Predictions of a model fitted to DFT (not simulated directly).

When the GaAs/In0.5625Al0.4375P heterojunction on GaP(001) is calculated with ML-HSE06+SOC (remark: this method failed a lab check), the electron barrier from GaAs into In0.5625Al0.4375P is -0.31 eV.